* Pd3Co2Ga7 (R-3m): ML-r²SCAN lowest plasma frequency 2.67 eV
* CaHf12BeBi2 (C2/m): ML-r²SCAN plasmonic quality −ε1/ε2 at 633 nm 0.03
* YUO5 (C2/c): ML-r2SCAN shifted to the HSE06 gap direct absorption at 589 nm 0.0 per μm
* BaV2O6 (C2/c): ML-r²SCAN electron Frohlich coupling 8.9
* AlAsTe3 (P63/mmc): ML-r2SCAN+rVV10 volume 29.0 Å³/atom
* Y2MgPo4 (Pnma): ML-r2SCAN+rVV10 cohesive energy 4.00 eV/atom
* La2Mg3Ag9 (C222): ML-r²SCAN highest plasma frequency 4.20 eV
* Chevrel-phase SmMo6Se8: ML-r²SCAN elastic constant (C11) 108 GPa
* Ge22H24BiN14O6 (P-1): ML-r2SCAN+rVV10 cohesive energy 3.88 eV/atom
* LiBaBiS3 (Pnma): ML-r2SCAN shifted to the HSE06 gap + SOC birefringence at 589 nm 0.42
* MgHgSeS (R3m): ML-r²SCAN hydrostatic bulk modulus 54 GPa
* BiMo2O7 (P-1): ML-r2SCAN+rVV10 elastic constant (C12) 59 GPa
* Y36(InN)N35 (Cm): ML-r²SCAN magnetic moment 0.001 μB/atom
* LaTiNb3O11 (C2): ML-r²SCAN r2SCAN gap without the coupling 3.15 eV
* ScRuSn3 (I4mm): ML-r²SCAN reflectance (dip in reflectance) 50.9 %
* SrHgGeS4 (Ama2): ML-r²SCAN r2SCAN gap without the coupling 2.17 eV